Neural-network predictions for known or invented materials (not first-principles results).

Calculations on monoclinic VTaRa5RbN7 (#12) with ML-r2SCAN+rVV10 yield an estimated band gap of 1.46 eV.
With ML-r2SCAN, we obtain for Ag2MgGeS4 (P-42m) a mean lattice thermal conductivity with one isotope of each element at 300 K by the Boltzmann equation in r2SCAN of 1.12 W/(m K).